## Ca₄Al₂Si₂O₁₁ [C2], substitutional titanium impurity at the aluminum site
ML-r2SCAN with HSE06 band edges results
remark: further charges may be stable
donor ionization energy (+/0): 2.66 eV

## AgCd₂InS₄ [Pmn2₁], substitutional magnesium impurity at the indium site
ML-HSE06 results
remark: further charges may be stable
donor ionization energy (+/0): 1.80 eV

## Ba2CuSb [Fm-3m], Cr on Sb's site
ML-HSE06 results
remark: further charges may be stable
donor ionization energy (+/0): 0.61 eV

## CaBi₂S₄ [Pnma], substitutional zirconium impurity at the bismuth site
ML-DD-RSH-CAM results
remark: further charges may be stable
donor ionization energy (+/0): 0.17 eV

## MgZn7O8 [Cm], Cl on O's site
ML-HSE06 results
remark: further charges may be stable
donor ionization energy (+/0): 0.05 eV

## KTa₃O₆(SeO₃)₂ [P3̄m1], substitutional strontium impurity at the potassium site
ML-HSE06 results
remark: further charges may be stable
donor ionization energy (+/0): 0.02 eV

## SrSi₇P₁₀ [P1], hydrogen in an interstitial position
ML-DD-RSH-CAM results
remark: further charges may be stable
donor ionization energy (+/0): 0.02 eV

## monoclinic barium disilicate, substitutional niobium impurity at the silicon site
ML-r2SCAN with HSE06 band edges results
remark: further charges may be stable
donor ionization energy (+/0): 2.38 eV

## BeHgSn₂As₄ [I4̄], substitutional ruthenium impurity at the beryllium site
ML-HSE06 results
remark: further charges may be stable
donor ionization energy (+/0): 0.16 eV

## Ti₃O₃N₂ [Cmcm], substitutional niobium impurity at the titanium site
ML-r2SCAN with HSE06 band edges results
remark: further charges may be stable
donor ionization energy (+/0): 0.00 eV

## BVO₄ [I4₁/amd], substitutional nitrogen impurity at the oxygen site
ML-HSE06 results
remark: further charges may be stable
donor ionization energy (+/0): 2.59 eV

## ZnSnAsP [I212121], Zn vacancy
ML-r2SCAN with HSE06 band edges results
remark: further charges may be stable
donor ionization energy (+/0): 0.81 eV

## Sr₄AgAuO₆ [Cmcm], gold vacancy defect
ML-r2SCAN with HSE06 band edges results
remark: further charges may be stable
donor ionization energy (+/0): 2.51 eV

## 2H epsilon-gallium selenide, substitutional iodine impurity at the selenium site
ML-HSE06 results
remark: further charges may be stable
donor ionization energy (+/0): 0.54 eV

## AlGa₃P₄ [P4̄3m], phosphorus on the gallium site
ML-r2SCAN with HSE06 band edges results
remark: further charges may be stable
donor ionization energy (+/0): 0.91 eV

## Ca₂ICl₃ [R3̄m], iodine on the chlorine site
ML-r2SCAN+rVV10 with HSE06 band edges results
remark: further charges may be stable
donor ionization energy (+/0): 4.95 eV

## Al₄Cd₂Te₃S₁₁ [P1], substitutional phosphorus impurity at the sulfur site
ML-r2SCAN+rVV10 with HSE06 band edges results
remark: further charges may be stable
donor ionization energy (+/0): 1.65 eV

## Pt₂SnS₆ [C2/m], substitutional fluorine impurity at the sulfur site
ML-HSE06 results
remark: further charges may be stable
donor ionization energy (+/0): 0.91 eV

## auric oxide [Fdd2], substitutional aluminum impurity at the gold site
ML-r2SCAN with HSE06 band edges results
remark: further charges may be stable
donor ionization energy (+/0): 2.07 eV

## Sc₃ZnTe₃MoS₄ [R3̄], molybdenum on the zinc site
ML-HSE06 results
remark: further charges may be stable
donor ionization energy (+/0): 0.95 eV

## Hf₂Pd₂AlSb [I4̄2d], substitutional selenium impurity at the antimony site
ML-r2SCAN with HSE06 band edges results
remark: further charges may be stable
donor ionization energy (+/0): 0.02 eV

## orthorhombic La₂TiO₅, substitutional niobium impurity at the titanium site
ML-HSE06 results
remark: further charges may be stable
donor ionization energy (+/0): 0.94 eV

## silver(I) oxide [Pn3̄m], substitutional strontium impurity at the silver site
ML-r2SCAN with HSE06 band edges results
remark: further charges may be stable
donor ionization energy (+/0): 0.08 eV

## strontium stannate [Pnma], substitutional calcium impurity at the strontium site
ML-DD-RSH-CAM results
remark: further charges may be stable
donor ionization energy (+/0): 3.50 eV

## Li₃Ti₃Ge₂SbO₁₄ [P321], substitutional chlorine impurity at the oxygen site
ML-HSE06 results
remark: further charges may be stable
donor ionization energy (+/0): 0.72 eV

## MgCdO₂ [Cm], substitutional praseodymium impurity at the cadmium site
ML-r2SCAN with HSE06 band edges results
remark: further charges may be stable; 4f levels left out
donor ionization energy (+/0): 0.06 eV

## fischesserite (Ag₃AuSe₂), hydrogen in an interstitial position
ML-r2SCAN with HSE06 band edges results
remark: further charges may be stable
donor ionization energy (+/0): 0.01 eV

## gallium antimonide [F4̄3m], substitutional aluminum impurity at the gallium site
ML-DD-RSH-CAM results
remark: further charges may be stable
donor ionization energy (+/0): 1.14 eV

## ferric vanadate [I4₁/a], interstitial vanadium
ML-r2SCAN with HSE06 band edges results
remark: further charges may be stable
donor ionization energy (+/0): 0.67 eV

## Ac₄N₂Se₃ [C2/c], selenium on the nitrogen site
ML-DD-RSH-CAM results
remark: further charges may be stable
donor ionization energy (+/0): 0.02 eV

## yttrium nitride [Fm3̄m], substitutional phosphorus impurity at the nitrogen site
ML-HSE06 results
remark: further charges may be stable
donor ionization energy (+/0): 0.88 eV

## lutetium niobate [I4₁/a], substitutional manganese impurity at the niobium site
ML-r2SCAN with HSE06 band edges results
remark: further charges may be stable
donor ionization energy (+/0): 4.25 eV